Task: estimate the ML-r²SCAN result for ditungsten pentoxide [C2/c, monoclinic].
Answer: shear modulus μ 80 GPa

Task: estimate the ML-r²SCAN result for La$_{2}$Ni$_{2}$Ag [P4/mbm, tetragonal].
Answer: shear modulus μ 18.5 GPa

Q: What does ML-r²SCAN give for SnZrSiO [Cm, monoclinic]?
A: The shear modulus μ is 46.6 GPa.

Q: What does ML-r²SCAN give for Ta2V4Cu3Ni6Rh9 [Immm]?
A: The shear modulus μ is 102 GPa.